{"compound": "Fe1 Ga4 Rh4 Ru2 Sc2", "space_group": "#51", "method": "ML-r2SCAN", "predicted E_gap [eV]": 0.00}
{"compound": "4H-SiC(0001) covered by CaSn3", "method": "ML-r2SCAN with HSE06 band edges", "remark": "this method failed a lab check", "n-type barrier height [eV]": 1.40}
{"compound": "AgCSO3F3", "space_group": "R-3", "method": "ML-r2SCAN+rVV10", "elastic shear modulus [GPa]": 6.0}
{"compound": "junction between Hg0.0625Zn0.5Cd0.4375Se and InAlP (75% In), coherently strained to (001)-oriented GaAs", "method": "ML-HSE06+SOC", "remark": "this method failed a lab check", "VBM of Hg0.0625Zn0.5Cd0.4375Se relative to In0.75Al0.25P [eV]": -0.13}
{"compound": "trigonal Ta2C(0001)/hexagonal InN(10-10) stack", "method": "ML-r2SCAN+rVV10", "remark": "this method failed a lab check", "work of separation [J/m²]": 3.93}
{"compound": "Pd3Sr4 intermetallic", "space_group": "#62", "system": "(201) face", "method": "ML-PBEsol", "specific surface energy [J/m²]": 0.62}
{"compound": "BaAgIn2Ga intermetallic", "space_group": "#107", "system": "(110) face", "method": "ML-PBEsol", "specific surface energy [J/m²]": 0.78}
{"compound": "FrLiS (francium lithium sulfide)", "space_group": "#129", "method": "ML-GW (G₀W₀@r2SCAN)", "predicted E_gap [eV]": 4.03}
{"compound": "WCr3 intermetallic", "space_group": "#71", "system": "(011) face", "method": "ML-r2SCAN", "specific surface energy [J/m²]": 3.14}
{"compound": "Ba9 Ca3 In3 Mg4 Sr18", "space_group": "#12", "method": "ML-r2SCAN", "plasma energy [eV]": 1.18}
{"compound": "C10H10INTe", "space_group": "#2", "method": "ML-r2SCAN+rVV10", "compression modulus [GPa]": 11.2}
{"compound": "monolayer ZrS3 on TiN(100)", "method": "ML-r2SCAN+rVV10", "unrelaxed separation energy per unit area [J/m²]": 1.31}
{"compound": "SrCu2O3 (strontium copper oxide)", "space_group": "#141", "method": "ML-r2SCAN", "optical dielectric constant": 5.67}
{"compound": "Si(100) covered by AuIn2", "method": "ML-r2SCAN with HSE06 band edges", "remark": "this method failed a lab check", "n-type barrier height [eV]": 0.67}
{"compound": "Al2 Be2 Ge1 Ni1 O8", "space_group": "#9", "method": "ML-r2SCAN+U", "compression modulus [GPa]": 221}
{"compound": "Al3 Cd1 In2 Sb9 Zn1", "space_group": "#33", "method": "ML-r2SCAN", "ε_elec from r2SCAN": 13.4}